In place of calculations or measurements, all entries below give a machine-learned model's estimate of what the named method would yield. Some random noise has been added.

Note on Sr-terminated SrHfO₃(101) (orthorhombic perovskite structure) covered first with 1.4e15 Mg atoms per square centimetre and then with Ta(110) (remark: this method failed a lab check: a work of adhesion's change between two substrates): relaxed separation work (lower of the values for leaving the impurity on the film or on the substrate) with ML-estimated r2SCAN+rVV10 is 1.3 J/m^2.
The ML-estimated r2SCAN functional places the interfacial work of separation (both surfaces relaxed, impurity retained by the one that binds it more strongly) for V(110) on V-terminated SrVO₃(001) (cubic perovskite structure) with F at a dose of 5.1e14 cm^-2 trapped beneath the film (remark: not checked against measurements) at about 0.9 J/m^2.
Note on Ag(001) deposited over H at 0.27 monolayer coverage on Mo₂C(111) (ζ-Fe2N structure) (remark: not checked against measurements): relaxed adhesion energy (work per area to split the interface, minimized over which surface keeps the impurity) with ML-estimated r2SCAN is 1.9 J/m^2.
Question: For Cr(110) on La₂O₃(0001) (A-type sesquioxide structure) with 12.2 atoms/nm² of Cl trapped beneath the film (remark: not checked against measurements), what is the relaxed work of separation (impurity left on the energetically preferred surface) in ML-estimated r2SCAN? Answer: 0.8 J/m^2.
ML-estimated r2SCAN+rVV10 relaxed adhesion energy (work per area to split the interface, minimized over which surface keeps the impurity) for a film of Ta(110) on ZrO₂(101) (tetragonal zirconia structure) with 11.7 P atoms per square nanometre at the interface (remark: this method failed a lab check: a work of adhesion's change between two substrates): 0.77 J/m^2.
The value we adopt for the ML-estimated r2SCAN+rVV10 relaxed separation work (lower of the values for leaving the impurity on the film or on the substrate) of Sn(100) deposited over 11.4 N atoms per square nanometre on CeO₂(111) (fluorite structure) (remark: this method failed a lab check: a work of adhesion's change between two substrates) is 0.3 J/m^2.
This section concerns a layer of Rh(111) on a substrate of Pt-terminated PtCoO₂(0001) (delafossite structure) with 1.3e15 atoms/cm² of F sandwiched between them (remark: this method has passed no lab check, and failed one on pairs that react), whose work of separation in ML-estimated r2SCAN+rVV10 is about 2.7 J/m^2.
Estimated work of separation (relaxed separated slabs minus the joined interface, per unit area, with the impurity on its preferred side) for the Pb(111)/Nb-terminated NbB₂(0001) (aluminium diboride structure) junction incorporating an amount of B equivalent to 0.43 ML (remark: this method has passed no lab check, and failed one on pairs that react) (ML-estimated r2SCAN+rVV10): 2.9 J/m^2.
We consider the Al₃Sc(111)/Ti-terminated TiB₂(0001) (aluminium diboride structure) interface with 3.9e14 atoms/cm² of Si (remark: not checked against measurements), for which the ML-estimated r2SCAN work of separation (relaxed separated slabs minus the joined interface, per unit area, with the impurity on its preferred side) is about 3.0 J/m^2.
Result for Pb(001) on NiSi(011) (MnP structure) with S at a dose of 4.0e14 cm^-2 where the two meet (remark: this method has passed no lab check, and failed one on pairs that react), ML-estimated r2SCAN+rVV10 level, relaxed film-substrate work of separation: about 0.93 J/m^2.
Evaluating the relaxed separation work (lower of the values for leaving the impurity on the film or on the substrate) for Sn(100) on VC(001) (rock salt structure) with P at 7.8 atoms per nm² trapped beneath the film (remark: this method has passed no lab check, and failed one on pairs that react) with ML-estimated r2SCAN+rVV10 gives 0.4 J/m^2.
The ML-estimated r2SCAN+rVV10 functional places the work of separation after relaxation for the Au(001)/NaCl(001) (rock salt structure) stack with Cr at a coverage of 0.89 ML between the layers (remark: this method failed a lab check: a work of adhesion's change between two substrates) at 0.41 J/m^2.
We report the ML-estimated r2SCAN work of separation (relaxed separated slabs minus the joined interface, per unit area, with the impurity on its preferred side) for Tl(0001) on MoB₂(01-12) (rhombohedral MoB₂ structure) with F at 13.9 atoms per nm² where the two meet (remark: not checked against measurements) as 0.8 J/m^2.
ML-estimated r2SCAN puts the relaxed separation energy per unit area for the Nb(110)/CaF₂(111) (fluorite structure) interface after the addition of 4.7e14 S atoms per square centimetre (remark: not checked against measurements) at about 0.34 J/m^2.
